Surrogate-model predictions for possibly hypothetical materials:

melt-quenched amorphous Hf0.58Ba0.42O1.58 | ML-r2SCAN with HSE06's shift (remark: a learned potential made the glass; this method failed a lab check) | estimated band gap energy by the Tauc method: 5.28 eV
melt-quenched amorphous SrSiGaOxNy (Sr:Si:Ga = 70:23:7, O:N = 66:34) | ML-r2SCAN with HSE06's shift (remark: a learned potential made the glass; this method failed a lab check) | estimated band gap energy by the Tauc method: 3.11 eV
melt-quenched amorphous ZrOxNy (O:N = 77:23) | ML-r2SCAN with HSE06's shift (remark: a learned potential made the glass; this method failed a lab check) | estimated band gap energy by the Tauc method: 3.51 eV
melt-quenched amorphous Ge0.1Te0.44Se0.46 | ML-r2SCAN with HSE06's shift (remark: a learned potential made the glass; this method failed a lab check) | estimated band gap energy by the Tauc method: 0.89 eV
melt-quenched amorphous NaSiAlOxNy (Na:Si:Al = 72:19:9, O:N = 67:33) | ML-r2SCAN with HSE06's shift (remark: a learned potential made the glass; this method failed a lab check) | estimated band gap energy by the Tauc method: 3.23 eV
melt-quenched amorphous Sc0.33Ta0.27Ti0.23La0.17O1.885 | ML-r2SCAN with HSE06's shift (remark: a learned potential made the glass; this method failed a lab check) | estimated band gap energy by the Tauc method: 4.51 eV
amorphous Sb27As11Se62 | ML-r2SCAN with HSE06's shift (remark: a learned potential made the glass; this method failed a lab check) | estimated band gap energy by the Tauc method: 1.37 eV
melt-quenched amorphous Ge0.15Te0.31S0.54 | ML-r2SCAN with HSE06's shift (remark: a learned potential made the glass; this method failed a lab check) | estimated band gap energy by the Tauc method: 1.11 eV
amorphous As19Ge28Bi13S40 | ML-r2SCAN with HSE06's shift (remark: a learned potential made the glass; this method failed a lab check) | estimated band gap energy by the Tauc method: 1.02 eV
melt-quenched amorphous Ga0.4Ge0.15Se0.45 | ML-r2SCAN with HSE06's shift (remark: a learned potential made the glass; this method failed a lab check) | estimated band gap energy by the Tauc method: 1.15 eV
melt-quenched amorphous Ti0.7Ga0.3O1.85 | ML-r2SCAN with HSE06's shift (remark: a learned potential made the glass; this method failed a lab check) | estimated band gap energy by the Tauc method: 4.11 eV
amorphous Ga20As20S43Se17 | ML-r2SCAN with HSE06's shift (remark: a learned potential made the glass; this method failed a lab check) | estimated band gap energy by the Tauc method: 1.81 eV
melt-quenched amorphous Ag0.15Ga0.12Te0.61S0.12 | ML-r2SCAN with HSE06's shift (remark: a learned potential made the glass; this method failed a lab check) | estimated band gap energy by the Tauc method: 0.45 eV
melt-quenched amorphous SiYBOxNy (Si:Y:B = 49:29:22, O:N = 50:50) | ML-r2SCAN with HSE06's shift (remark: a learned potential made the glass; this method failed a lab check) | estimated band gap energy by the Tauc method: 4.52 eV
amorphous Sn30Sb14S39Se17 | ML-r2SCAN with HSE06's shift (remark: a learned potential made the glass; this method failed a lab check) | estimated band gap energy by the Tauc method: 1.23 eV
melt-quenched amorphous Ag0.17Sb0.12Se0.06S0.65 | ML-r2SCAN with HSE06's shift (remark: a learned potential made the glass; this method failed a lab check) | estimated band gap energy by the Tauc method: 1.21 eV